Machine-learning estimates for possibly hypothetical materials

Within ML-r²SCAN+rVV10, HfSi (210) (FeB type) with a La (111) overlayer (remark: this method failed a lab check) is found to have a work of separation (WoS) of 2.48 J m-2.

Within ML-r²SCAN+rVV10, Y(0001) on Al2O3(01−12) (corundum structure) (remark: this method failed a lab check) is found to have a work of separation (WoS) of 2.00 J m-2.

Ta-terminated TaN (10−11) (tungsten carbide structure) with a Pb (001) overlayer was studied in ML-r²SCAN+rVV10 (remark: this method failed a lab check), where its work of separation (WoS) equals 2.23 J m-2.

BaF<sub>2</sub> (111) (fluorite type) with a CuZn (110) overlayer was studied in ML-r²SCAN+rVV10 (remark: this method failed a lab check), where its work of separation (WoS) equals 0.43 J m-2.

Within ML-r²SCAN+rVV10, CaF<sub>2</sub> (110) (fluorite type) with an Ir (001) overlayer (remark: this method failed a lab check) is found to have a work of separation (WoS) of 0.66 J m-2.

Cd(0001) on TiSi2(010) (C54 structure) was studied in ML-r²SCAN+rVV10 (remark: this method failed a lab check), where its work of separation (WoS) equals 1.40 J m-2.

Within ML-r²SCAN+rVV10, CaMoO<sub>4</sub> (001) (scheelite type) with a CoAl (110) overlayer (remark: this method failed a lab check) is found to have a work of separation (WoS) of 0.86 J m-2.

Within ML-r²SCAN+rVV10, B<sub>2</sub>O<sub>3</sub> (01−11) (trigonal boria type) with an Ag (111) overlayer (remark: this method failed a lab check) is found to have a work of separation (WoS) of 0.32 J m-2.

Within ML-r²SCAN+rVV10, BeO (10−10) (wurtzite type) with a Re (0001) overlayer (remark: this method failed a lab check) is found to have a work of separation (WoS) of 0.88 J m-2.

Within ML-r²SCAN+rVV10, Sr(001) on Ta2O5(110) (B-type pentoxide structure) (remark: this method failed a lab check) is found to have a work of separation (WoS) of 1.80 J m-2.

Within ML-r²SCAN+rVV10, V-terminated V<sub>3</sub>Si (001) (A15 type) with an Os (0001) overlayer (remark: this method failed a lab check) is found to have a work of separation (WoS) of 5.20 J m-2.

Within ML-r²SCAN+rVV10, NaTaO<sub>3</sub> (010) (orthorhombic perovskite type) with a Ga (010) overlayer (remark: this method failed a lab check) is found to have a work of separation (WoS) of 0.58 J m-2.

Within ML-r²SCAN+rVV10, Re-terminated ReB<sub>2</sub> (0001) (rhenium diboride type) with a Cu (001) overlayer (remark: this method failed a lab check) is found to have a work of separation (WoS) of 4.07 J m-2.

Within ML-r²SCAN+rVV10, MgWO<sub>4</sub> (010) (wolframite type) with a CoAl (110) overlayer (remark: this method failed a lab check) is found to have a work of separation (WoS) of 0.73 J m-2.

Within ML-r²SCAN+rVV10, ZnWO<sub>4</sub> (010) (wolframite type) with a Cd (0001) overlayer (remark: this method failed a lab check) is found to have a work of separation (WoS) of 0.49 J m-2.

Within ML-r²SCAN+rVV10, C (111) (diamond structure) with a Pt (111) overlayer (remark: this method failed a lab check) is found to have a work of separation (WoS) of 2.08 J m-2.

LaB<sub>6</sub> (111) (calcium hexaboride type) with a Co (0001) overlayer was studied in ML-r²SCAN+rVV10 (remark: this method failed a lab check), where its work of separation (WoS) equals 2.64 J m-2.

Within ML-r²SCAN+rVV10, Zr-terminated ZrB<sub>2</sub> (0001) (aluminium diboride type) with a Co (0001) overlayer (remark: this method failed a lab check) is found to have a work of separation (WoS) of 4.75 J m-2.

Within ML-r²SCAN+rVV10, LaInO<sub>3</sub> (100) (orthorhombic perovskite type) with a Tl (0001) overlayer (remark: this method failed a lab check) is found to have a work of separation (WoS) of 0.72 J m-2.

Within ML-r²SCAN+rVV10, CoSi (001) (FeSi type) with a Re (0001) overlayer (remark: this method failed a lab check) is found to have a work of separation (WoS) of 4.38 J m-2.

BN (110) (zinc blende structure) with a Cd (0001) overlayer was studied in ML-r²SCAN+rVV10 (remark: this method failed a lab check), where its work of separation (WoS) equals 0.44 J m-2.

Ta-terminated Ta<sub>2</sub>AlC (0001) (211 MAX type) with a Cu (111) overlayer was studied in ML-r²SCAN+rVV10 (remark: this method failed a lab check), where its work of separation (WoS) equals 4.43 J m-2.

Within ML-r²SCAN+rVV10, LiYF<sub>4</sub> (101) (scheelite type) with an Ag (111) overlayer (remark: this method failed a lab check) is found to have a work of separation (WoS) of 0.38 J m-2.

LaPO<sub>4</sub> (010) (monazite type) with an Ag (111) overlayer was studied in ML-r²SCAN+rVV10 (remark: this method failed a lab check), where its work of separation (WoS) equals 0.49 J m-2.

RuB<sub>2</sub> (110) (ruthenium diboride type) with a Fe (110) overlayer was studied in ML-r²SCAN+rVV10 (remark: this method failed a lab check), where its work of separation (WoS) equals 4.63 J m-2.

LiYF<sub>4</sub> (101) (scheelite type) with a Na (110) overlayer was studied in ML-r²SCAN+rVV10 (remark: this method failed a lab check), where its work of separation (WoS) equals 0.33 J m-2.

Ta(110) on YB6(111) (calcium hexaboride structure) was studied in ML-r²SCAN+rVV10 (remark: this method failed a lab check), where its work of separation (WoS) equals 3.57 J m-2.

NaF (001) (rock salt type) with a NiAl (110) overlayer was studied in ML-r²SCAN+rVV10 (remark: this method failed a lab check), where its work of separation (WoS) equals 0.40 J m-2.

Within ML-r²SCAN+rVV10, Y<sub>2</sub>SiO<sub>5</sub> (−111) (X2 oxyorthosilicate type) with a TiN (001) overlayer (remark: this method failed a lab check) is found to have a work of separation (WoS) of 1.16 J m-2.

Ti-terminated Ti<sub>5</sub>Si<sub>3</sub> (10−11) (Mn5Si3 type) with a TiN (001) overlayer was studied in ML-r²SCAN+rVV10 (remark: this method failed a lab check), where its work of separation (WoS) equals 2.15 J m-2.

MoB (110) (α-MoB type) with an In (101) overlayer was studied in ML-r²SCAN+rVV10 (remark: this method failed a lab check), where its work of separation (WoS) equals 2.02 J m-2.

TaN (10−11) (ε-TaN structure) with a Pd (111) overlayer was studied in ML-r²SCAN+rVV10 (remark: this method failed a lab check), where its work of separation (WoS) equals 3.66 J m-2.